However they are worded, all statements below give machine-learned estimates of the named method's results, not calculations or measurements. Some random noise has been added.

For the first-neighbour pair formed by Ga occupying one Te site and Al occupying one Te site in monolayer MoTe2, the surrogate HSE06 pairing energy (isolated neutral defects minus neutral pair, positive if bound) is about 0.8 eV.
The surrogate HSE06 functional places the defect-defect binding energy for the product of a single Ta interstitial falling into a single Ga vacancy in GaP (F-43m) (remark: all defects neutral) at 5.2 eV.
The binding energy (energy released when two neutral defects form a neutral pair) obtained with surrogate HSE06 for Mo at a site normally held by W and one W atom adsorbed on the sheet side by side in monolayer WS2 is 1.3 eV.
What does surrogate HSE06 give for the binding energy (drop in energy from two distant neutral defects to one neutral pair) of As occupying one O site paired with one vanadium atom in an interstitial position at nearest-neighbour distance in litharge-type SnO? 0.88 eV.
For a system consisting of the Si_S substitutional defect adjacent to a single Cd atom replacing W in monolayer WS2, the surrogate HSE06 pair binding energy (energy of the isolated neutral defects minus that of the neutral pair) is 1.2 eV.
The surrogate HSE06 number for the defect binding energy (pair and separate parts all uncharged, positive means bound) of one Al atom in place of a host Ti atom in the first coordination shell of the P-on-O substitution in rutile TiO2 is about 3.1 eV.
Result for an extra Ta atom between lattice sites paired with substitutional Sr on the Hf site at nearest-neighbour distance in monoclinic HfO2, surrogate HSE06 level, binding energy (cost of moving the two defects far apart, all species neutral): 6.1 eV.
In this work, the defect-pair binding energy for the As_O substitutional defect and one H atom in an interstitial position side by side in zircon, ZrSiO4 (remark: all defects neutral) at the surrogate HSE06 level is about 3.1 eV.
Density functional theory with surrogate HSE06 puts the binding energy for substitutional Sb on the O site with a single Ag atom replacing Be as its nearest neighbour in BeO (remark: all defects neutral) at 2.3 eV.
